Output of a DFT surrogate for known or invented materials:

Crystal, Symmetry, Method, Result
ScTaO4, I41md, ML-DFT (r2SCAN), square of the largest thickness-shear coupling factor k 0 %
Na16Hg7MnSn8Se8S24, Cm, ML-r²SCAN+rVV10, largest atom-resolved magnetic moment 4 μB